ML estimates for known or invented materials (not simulated directly)

* Lu$_{2}$InSi$_{3}$ (space group Imm2, #44): ML-r²SCAN G-modulus 38 GPa
* AlW$_{3}$(PO$_{4}$)$_{6}$ (space group P1, #1): ML-HSE estimated VBM–CBM gap 1.2 eV
* NiNb$_{2}$Te$_{6}$(0001) surface (space group P$\bar{3}$1m, #162): ML-r2SCAN+rVV10 electron work function 4.9 eV
* TiMnNi3Pd (space group Pm): ML-r²SCAN G-modulus 73 GPa
* 1L HfSe$_{2}$ supported on Nb$_{2}$CS$_{2}$: ML-r2SCAN+rVV10 energy per unit area to separate the interface into unrelaxed slabs 0.3 J m-2
* Th$_{2}$HfN$_{4}$ (space group Cmce, #64), neutral missing N atom ($\mathrm{v_{N}}$), N-rich: ML-r²SCAN defect formation enthalpy ΔH$_{f}$ 2.8 eV
* Fe (space group P63/mmc), dilute W solute: ML-r²SCAN impurity solution energy relative to its pure element 0.4 eV
* ZnAlAsS (space group I2$_{1}$2$_{1}$2$_{1}$, #24): ML-r2SCAN+rVV10 average LTC at 300 K excluding isotope scattering, from r2SCAN Boltzmann transport calculations 14 W/(m K)
* In$_{4}$As$_{2}$Se$_{3}$ (space group P2$_{1}$, #4): ML-r²SCAN (remark: without LO-TO splitting) ω$_{max}$(Γ) 242 1/cm
* Mo$_{3}$Ga deposited on BeTe(001): ML-r2SCAN with HSE06 band edges (remark: this method failed a lab check) E$_{c}$ − E$_{F}$ at the interface 2.1 eV
* NbFeSb (niobium iron antimonide) (space group F$\bar{4}$3m, #216), Sb-site C ($\mathrm{C_{Sb}}$): ML-r2SCAN with HSE06 band edges (remark: further charges may be stable) acceptor ionization energy (0/-1) 0.6 eV
* Sc2InUO6 (space group P1): ML-r2SCAN+U compression modulus 140 GPa
* HgPdPb2F10 (space group C2/c): ML-HSE electronic part of the relative permittivity (ε$_{el}$) 3.2
* Mg$_{2}$Ti$_{3}$TaS$_{8}$ (space group Cm, #8): ML-HSE estimated VBM–CBM gap 0.8 eV
* In$_{0.7}$Hf$_{0.3}$O$_{1.65}$/InP: ML-r2SCAN with hybrid band edges (remark: a learned potential made the glass; this method failed a lab check) conduction band offset of the insulator with respect to the semiconductor 0.1 eV
* MgTl2Ag2Hg3S8 (space group I-42m), (001) surface: ML-RPBE adsorption energy of atomic hydrogen at the GGA-RPBE level 0.5 eV
* CoSnNbO$_{6}$ (space group P$\bar{3}$1c, #163): ML-r2SCAN+U hole eff. mass 4 m_0
* amorphous Ge31Si24S45: ML-r2SCAN+rVV10 (remark: a learned potential made the glass) density ρ 2.9 g/cm^3
* La5YGe4 (space group C2/m): ML-r²SCAN free-carrier plasma frequency 1.7 eV
* Cd$_{2}$GeAs$_{4}$(100) [Pnma] deposited on Ca$_{2}$GeO$_{4}$(101) [Pnma]: ML-r2SCAN+rVV10 with HSE06 band edges valence band offset of the film with respect to the substrate 2.8 eV
* amorphous B75Nb25 oxide: ML-r2SCAN+rVV10 (remark: a learned potential made the glass) Young's modulus E 42 GPa
* amorphous Si46Ge22Zr16Al16 oxide: ML-r2SCAN+rVV10 (remark: a learned potential made the glass) Young's modulus E 69 GPa
* melt-quenched amorphous Hf$_{0.9}$Si$_{0.06}$Y$_{0.04}$O$_{1.98}$: ML-r²SCAN (remark: a learned potential made the glass) total dielectric constant (electronic + ionic) 18
* Si$_{0.6}$Ti$_{0.4}$O$_{2}$/GaN: ML-r2SCAN with hybrid band edges (remark: a learned potential made the glass; this method failed a lab check) conduction band offset of the insulator with respect to the semiconductor 1.8 eV
* YWTc2 (space group Fm-3m), (110) surface: ML-r²SCAN electron work function 3.8 eV
* Hf$_{4}$CuP (space group P4/mcc, #124): ML-r²SCAN estimated VBM–CBM gap 0.0 eV
* Ga14Fe2CuPdN2 (space group P-4m2): ML-r²SCAN free-carrier plasma frequency 2.6 eV
* LaScWO$_{6}$ (space group P312, #149): ML-r²SCAN (remark: without LO-TO splitting) ω$_{max}$(Γ) 781 1/cm
* Rb$_{2}$PtS$_{2}$(011) [Immm] deposited on InAs(110) [F$\bar{4}$3m]: ML-r2SCAN+rVV10 with HSE06 band edges valence band offset of the film with respect to the substrate 0.2 eV
* melt-quenched amorphous magnesium yttrium oxynitride (Y/(Mg+Y) = 0.15, N/(N+O) = 0.5): ML-r2SCAN with HSE06's shift (remark: a learned potential made the glass; this method failed a lab check) estimated Tauc gap energy E$_{T}$ 2.7 eV
* SrPdCu$_{2}$(001) surface (space group Pmmn, #59): ML-r²SCAN electron work function 2.4 eV
* SrAgSi$_{2}$ (space group Cmcm, #63), Si vacancy diffusion, path: the easiest: ML-r2SCAN on a learned potential's paths barrier height for migration 0.9 eV